{"formula": "YGaInN3", "sg": "Cc, #9", "xc": "ML-DFT (r2SCAN)", "ε_inf": 6.25}
{"formula": "BaLaScZrO6", "sg": "P1, #1", "xc": "ML-DFT (r2SCAN)", "ε_inf": 4.56}
{"formula": "K2LiMnF5(100)", "sg": "Ima2, #46", "xc": "ML-r2SCAN+U", "E_vac − E_VBM [eV]": 4.10}
{"formula": "Cu3Zn(OH)6F2", "sg": "R-3m, #166", "xc": "ML-DFT (r2SCAN)", "hole effective mass m_h* [mₑ]": 6.3}
{"formula": "TbMg(110)/Bi(0001) stack", "xc": "ML-r2SCAN+rVV10", "remark": "this method failed a lab check", "work of separation W_sep [J m-2]": 1.39}
{"formula": "amorphous Zr0.69P0.21B0.1 alloy", "xc": "ML-DFT (r2SCAN)", "remark": "a learned potential made the glass; the modulus is about 15% above a fully relaxed glass's", "Young's modulus E [GPa]": 119}
{"formula": "CsHSi2O5", "sg": "Pnma, #62", "case": "Ba_{Cs} defect", "xc": "ML-r2SCAN with HSE06 band edges", "remark": "further charges may be stable", "(+/0) level relative to the valence band maximum [eV]": 5.92}
{"formula": "Ag3VO4 (silver orthovanadate)", "sg": "Pmn2_1, #31", "xc": "ML-r2SCAN and HSE06", "ε_inf": 4.62}
{"formula": "ZrAu2S2", "sg": "R-3m, #166", "xc": "ML-DFT (LDA)", "estimated E_gap [eV]": 0.00}
{"formula": "Bi2GeTe4(0001)/KYS2(0001) stack", "xc": "ML-r2SCAN+rVV10", "remark": "this method failed a lab check", "work of separation W_sep [J m-2]": 0.25}
{"formula": "SrNb31N32", "sg": "Pm-3m, #221", "xc": "ML-DFT (r2SCAN)", "ħω_p [eV]": 6.30}
{"formula": "Zn2O(CN2)", "sg": "Pmn21", "xc": "ML-DFT (r2SCAN)", "electron band mass [mₑ]": 0.50}
{"formula": "Y(SO4)Cl", "sg": "P21/c", "case": "at 300 K", "xc": "ML-DFT (r2SCAN)", "κ_L (isotopically pure) [W/(m K)]": 1.49}
{"formula": "TmSc(BO3)2", "sg": "R-3", "xc": "ML-TASK", "remark": "4f levels left out", "estimated E_gap [eV]": 6.24}
{"formula": "La4Sc2Cu3O12", "sg": "P2_13, #198", "xc": "ML-DFT (r2SCAN)", "total (electronic + ionic) dielectric constant": 26.5}
{"formula": "LaDy2YN4", "sg": "P-1, #2", "xc": "ML-r2SCANh", "total (electronic + ionic) dielectric constant": 99}
{"formula": "La2SeS2", "sg": "Immm, #71", "xc": "ML-r2SCAN+rVV10", "electron band mass [mₑ]": 0.64}
{"formula": "In2MoO6", "sg": "I4/m, #87", "xc": "ML-DFT (r2SCAN)", "electron band mass [mₑ]": 1.10}
{"formula": "Tl2Cu2ZrSe4", "sg": "C2/m", "xc": "ML-DD-RSH-CAM with spin-orbit coupling", "estimated E_gap [eV]": 0.82}
{"formula": "P4/mmm FePt(100) on P21/c TaON(100)", "xc": "ML-r2SCAN+rVV10 with HSE06 band edges", "remark": "this method failed a lab check", "electron Schottky barrier [eV]": 0.44}
{"formula": "interface of β-(In0.25Ga0.75)2O3 with β-Al1.25In0.25Ga0.5O3, coherently strained to (−201)-oriented β-Al1.5In0.25Ga0.25O3", "xc": "an ML model of a dielectric-dependent hybrid + spin-orbit coupling", "remark": "this method failed a lab check", "VBM of the first layer relative to the second layer [eV]": 0.49}
{"formula": "a-Zr0.47Sc0.23La0.17Hf0.13O1.8", "xc": "ML-r2SCAN+rVV10", "remark": "a learned potential made the glass", "energy of formation [eV/atom]": -3.75}
{"formula": "Cs5K2AlH10", "sg": "P2_1, #4", "xc": "ML-r2SCAN+rVV10", "remark": "without LO-TO splitting", "maximum zone-center phonon frequency (no LO-TO splitting) [1/cm]": 1451}
{"formula": "a-Te0.57Sb0.28As0.12Se0.03", "xc": "ML-r2SCAN+rVV10", "remark": "a learned potential made the glass", "mass density ρ_m [g/cm^3]": 5.75}